Surrogate-model predictions

tetragonal MoO2(100) grown on orthorhombic Ge2ON2(110)
functional: ML-estimated r2SCAN+rVV10
remark: this method failed a lab check: work of separation
work of separation: 2 J m-2

Fd-3m YPt2(110) on R-3m Sr3V2O8(01-12)
functional: ML-estimated r2SCAN+rVV10
remark: this method failed a lab check: work of separation
work of separation: 1.46 J m-2

tetragonal CuGaS2(101) grown on cubic TlBr(110)
functional: ML-estimated r2SCAN+rVV10
work of separation: 0.52 J m-2

cubic Co2MnSi(111) grown on hexagonal YSi2(11-20)
functional: ML-estimated r2SCAN+rVV10
work of separation: 4.24 J m-2

R-3m NaLuS2(10-14) on Fm-3m ZrO2(110)
functional: ML-estimated r2SCAN+rVV10
work of separation: 1.04 J m-2

cubic ScB12(100) grown on CsCl-type TiTc(111)
functional: ML-estimated r2SCAN+rVV10
work of separation: 4.43 J m-2

tetragonal Sn(100) grown on cubic ErAuSn(110)
functional: ML-estimated r2SCAN+rVV10
remark: this method failed a lab check: work of separation
work of separation: 1.64 J m-2

cubic RbAu(100) grown on tetragonal Si3Ge(112) [diamond structure (110)]
functional: ML-estimated r2SCAN+rVV10
work of separation: 1.54 J m-2

Im-3m V(110) on R-3m Ge4As2Te7(0001)
functional: ML-estimated r2SCAN+rVV10
remark: this method failed a lab check: work of separation
work of separation: 2.26 J m-2

face-centered cubic Ni(100) grown on C49 HfGe2(010)
functional: ML-estimated r2SCAN+rVV10
work of separation: 3.88 J m-2

I41/amd Sn(101) on P-6c2 BaTiSi3O9(0001)
functional: ML-estimated r2SCAN+rVV10
remark: this method failed a lab check: work of separation
work of separation: 0.96 J m-2

antiperovskite Ti3AlC(111) grown on trigonal Ag2BaS2(0001)
functional: ML-estimated r2SCAN+rVV10
remark: this method failed a lab check: work of separation
work of separation: 1.96 J m-2

P63/mmc PtSn(10-10) on P4/mmm PdHg(110)
functional: ML-estimated r2SCAN+rVV10
work of separation: 1.72 J m-2

I4/m Ti4O5(101) on Pa-3 PtAs2(110)
functional: ML-estimated r2SCAN+rVV10
remark: this method failed a lab check: work of separation
work of separation: 3.21 J m-2

cubic RuAl(100) grown on hexagonal Ru(10-10)
functional: ML-estimated r2SCAN+rVV10
work of separation: 5.49 J m-2

tetragonal FePd(101) grown on tetragonal Ca4Sb2O(001)
functional: ML-estimated r2SCAN+rVV10
remark: this method failed a lab check: work of separation
work of separation: 1.62 J m-2

I4/mcm Nb5Ge3(101) on Imma BaAg2(011)
functional: ML-estimated r2SCAN+rVV10
work of separation: 1.74 J m-2

cubic V3Sb(110) grown on cubic C(110)
functional: ML-estimated r2SCAN+rVV10
remark: this method failed a lab check: work of separation
work of separation: 6.02 J m-2

hexagonal ScTe(10-10) grown on trigonal La2O3(01-11)
functional: ML-estimated r2SCAN+rVV10
remark: this method failed a lab check: work of separation
work of separation: 0.83 J m-2

monoclinic AlNbO4(001) grown on rhombohedral BaSnF6(11-20)
functional: ML-estimated r2SCAN+rVV10
work of separation: 0.67 J m-2

P63/mmc Ti2GaN(0001) on P21/c La2Si2O7(001)
functional: ML-estimated r2SCAN+rVV10
remark: this method failed a lab check: work of separation
work of separation: 1.75 J m-2

C2/m CoGe(100) on P213 CoSi(110)
functional: ML-estimated r2SCAN+rVV10
work of separation: 3.25 J m-2

rhombohedral NaHF2(11-20) grown on orthorhombic GeSe(100)
functional: ML-estimated r2SCAN+rVV10
work of separation: 0.27 J m-2

P4132 Ta3Al2C(100) on I4/mcm Nb5Si3(100)
functional: ML-estimated r2SCAN+rVV10
work of separation: 4.26 J m-2